## (101)-oriented Cs3Hf2TaPdO10 surface (P1, no. 1)
ML-DFT (r2SCAN) results
surface energy: 0.70 J/m2

## Zr2Pd3In (P-3m1), (0001) surface
ML-DFT (r2SCAN) results
surface energy: 1.44 J/m2

## (0001)-oriented TlSr2NbO6 surface (R-3, no. 148)
ML-DFT (r2SCAN) results
surface energy: 1.05 J/m2

## (110)-oriented Y4Ir3 surface (I-43d, no. 220)
ML-DFT (r2SCAN) results
surface energy: 1.27 J/m2

## (010)-oriented AuInS surface (P21/c, no. 14)
ML-r²SCAN+rVV10 results
surface energy: 0.75 J/m2

## (001)-oriented Y3Ti2Co3Cu7Hg surface (Pmmn, no. 59)
ML-DFT (r2SCAN) results
surface energy: 1.22 J/m2

## (01-12)-oriented FeH2 surface (P-3m1, no. 164)
ML-r²SCAN+rVV10 results
surface energy: 0.85 J/m2

## GeS (P42/mnm), (110) surface
ML-r²SCAN+rVV10 results
surface energy: 0.26 J/m2